ML estimates (not first-principles results):

Q: What does ML-r²SCAN with HSE06 band edges give for substitutional F on the O site (F_O) in Li2(OH)I (No. 62) (at the chemical potential limit most favorable to the defect) (remark: further charges may be stable)?
A: The formation energy with Fermi level in mid gap is 2.86 eV.

Q: What does an ML model of the study of a defect (r²SCAN+rVV10, against HSE06's band edges) give for N on O's site in BiOBr (Pca21) (remark: further charges may be stable)?
A: The defect's formation energy in mid-gap, under the growth that favours it is 2.42 eV.

Task: estimate the ML-r²SCAN with HSE06 band edges result for an interstitial H atom (H_i) in K5Y2Si4O13F (No. 11) (at the chemical potential limit most favorable to the defect) (remark: further charges may be stable).
Answer: formation energy with Fermi level in mid gap 1.32 eV

Task: estimate the ML-r²SCAN+rVV10 with HSE06 band edges result for a Be antisite on the Mg site (Be_Mg) in Mg3BeTe4 (No. 119) (at the chemical potential limit most favorable to the defect) (remark: further charges may be stable).
Answer: formation energy with Fermi level in mid gap 0.09 eV